Rough figures, taken from calculations and perturbed at random

hafnon (HfSiO4), vacancy–P defect pair (V_Si–P_Si) / approximate HSE06 (remark: P_Si–v_Si(+1) can rearrange into a lower defect; P_Si–v_Si can rearrange into a lower defect; v_Si(0) can rearrange into a lower defect; v_Si can rearrange into a lower defect) / binding energy (positive if they attract) (P_Si(+1) + v_Si(0) → P_Si–v_Si(+1)): -0.55 eV
diamond-cubic Ge, H–C defect pair (H_i–C_Ge) / approximate HSE06 / binding energy (positive if they attract) (C_Ge(0) + H_i(0) → C_Ge–H_i(0)): 1.28 eV
sapphire (Al2O3), H–H defect pair (H_i–H_i) / approximate HSE06 / binding energy (positive if they attract) (H_i(+1) + H_i(+1) → H_i–H_i(+2)): -0.13 eV
wurtzite GaN, Ca–As defect pair (Ca_Ga–As_N) / approximate HSE06 (remark: As_N–Ca_Ga can rearrange into a lower defect) / binding energy (positive if they attract) (As_N(0) + Ca_Ga(-1) → As_N–Ca_Ga(-1)): -0.27 eV
hexagonal La2O3 [P-3m1], Ge on La's site next to Zr on La's site / approximate HSE06 (remark: the host may rearrange around Ge_La–Zr_La(+3)) / binding energy (positive if they attract) (Fermi level at the host's own trapped hole's level): 0.52 eV
2H-MoS2, H–C defect pair (H_i–C_S) / approximate HSE06 / binding energy (positive if they attract) (Fermi level at the valence band's top): 2.03 eV
zinc blende GaAs [F-43m], Si–S defect pair (Si_Ga–S_As) / approximate HSE06 / binding energy (positive if they attract) (Fermi level at the conduction band's bottom): 0.21 eV
HfZrO4 [Pc], Y–W defect pair (Y_Hf–W_Hf), an ordered alloy / approximate HSE06 (remark: some electrons of W_Hf–Y_Hf(-5) may be the host's own; W_Hf–Y_Hf(-5) may not be converged; some electrons of W_Hf(-4) may be the host's own) / binding energy (positive if they attract) (W_Hf(-4) + Y_Hf(-1) → W_Hf–Y_Hf(-5)): -0.43 eV
diamond cubic Si [Fd-3m], Se–Pt defect pair (Se_Si–Pt_Si) / approximate HSE06 / binding energy (positive if they attract) (Fermi level at the valence band's top): 0.69 eV
4H-SiC [P63mc], P–Be defect pair (P_C–Be_Si) / approximate HSE06 / binding energy (positive if they attract) (between neutral defects): 4.48 eV
bixbyite Sc2O3, Zr–Mg defect pair (Zr_Sc–Mg_Sc) / approximate HSE06 / binding energy (positive if they attract) (Mg_Sc(-1) + Zr_Sc(+1) → Mg_Sc–Zr_Sc(0)): 0.39 eV
monoclinic ZrO2 [P21/c], Sr–Ge defect pair (Sr_Zr–Ge_Zr) / approximate HSE06 / binding energy (positive if they attract) (Ge_Zr(-2) + Sr_Zr(-2) → Ge_Zr–Sr_Zr(-4)): -0.59 eV
beta-Si3N4 [P63/m], Al on Si's site next to Al on Si's site / approximate HSE06 / binding energy (positive if they attract) (Fermi level at the valence band's top): 0.27 eV
monoclinic HfO2 [P21/c], vacancy–Ti defect pair (V_O–Ti_Hf) / approximate HSE06 / binding energy (positive if they attract) (Ti_Hf(0) + v_O(+2) → Ti_Hf–v_O(+2)): 0.64 eV
cubic AlAs, H–O defect pair (H_i–O_As) / approximate HSE06 / binding energy (positive if they attract) (between neutral defects): 3.06 eV
bixbyite In2O3 [Ia-3], Si–Ge defect pair (Si_In–Ge_In) / approximate HSE06 / binding energy (positive if they attract) (between neutral defects): 0.31 eV